Estimated by a model fitted to DFT

wurtzite GaN, Zn-on-Ga substitution adjacent to the Cd-on-Ga substitution / ML-predicted HSE06 (remark: shallow levels aren't counted) / location of ε(0/-1) above the valence band edge: 0.43 eV
bixbyite In2O3, As on O's site next to Ca on In's site / surrogate HSE06 (remark: shallow levels aren't counted) / E(0/-1) − E_VBM: 2.52 eV
β-Ga2O3, N_i defect immediately neighbouring Ti at a site normally held by Ga / estimated HSE06 (remark: shallow levels aren't counted) / +2/+1 thermodynamic level (from VBM): 1.86 eV
rutile GeO2 (space group P42/mnm), Si on O's site next to Ti on Ge's site / surrogate HSE06 (remark: shallow levels aren't counted) / ε(+2/+1) − E_V: 2.18 eV
monoclinic HfO2 (space group P21/c), Ba on Hf's site next to interstitial O / ML-estimated HSE06 (remark: shallow levels aren't counted) / ε(+1/0) referenced to the valence band edge: 0.84 eV
zinc-blende SiGe, As on Si's site next to interstitial Mn, an ordered alloy / ML-HSE06 (remark: shallow levels aren't counted) / +2/+1 charge-state transition energy above the VBM: 0.47 eV
ZrSiO4 (space group I41/amd), manganese on the silicon site beside substitutional copper on the zirconium sublattice / ML-predicted HSE06 (remark: shallow levels aren't counted) / +2/+1 ionization level above the VBM: 0.43 eV
sapphire (Al2O3), F_O-S_O complex / ML-estimated HSE06 (remark: shallow levels aren't counted) / transition level above valence band (+1/-1): 7.26 eV
silicon, interstitial Li atom and the Ag-on-Si substitution side by side / estimated HSE06 (remark: shallow levels aren't counted) / -1/-2 level, VBM-referenced: 1.12 eV
bulk 2H-MoS2, As at a site normally held by S as a nearest neighbour of one Fe atom in place of a host Mo atom / surrogate HSE06 (remark: shallow levels aren't counted) / +1/0 ionization level above the VBM: 0.03 eV
crystalline InGaZnO4, with Ga and Zn ordered in rows, nearest-neighbor pair of substitutional P on the Zn sublattice and Mg on the In site / ML-estimated HSE06 (remark: shallow levels aren't counted) / transition level for +2/0 relative to the VBM: 2.6 eV
bulk hexagonal BN, B_N-P_B complex / surrogate HSE06 (remark: shallow levels aren't counted) / ε(+2/+1) − E_V: 0.7 eV
α-quartz SiO2, Al_Si-Na_Si complex / ML-HSE06 (remark: shallow levels aren't counted) / ε(0/-1) referenced to the valence band edge: 2.24 eV
4H-SiC (space group P63mc), Ni on the C site beside Al substituting for Si / surrogate HSE06 (remark: shallow levels aren't counted) / -1/-2 level relative to the VBM: 2.57 eV
fluorite CeO2, nearest-neighbour configuration of substitutional In on the Ce site and Te at a site normally held by O / surrogate HSE06 (remark: shallow levels aren't counted) / transition level above valence band (+1/-1): 1.69 eV
zinc-blende GaAs, nearest-neighbour configuration of Re at a site normally held by Ga and a single Cu atom replacing Ga / ML-HSE06 (remark: shallow levels aren't counted) / transition level above valence band (-1/-2): 1.18 eV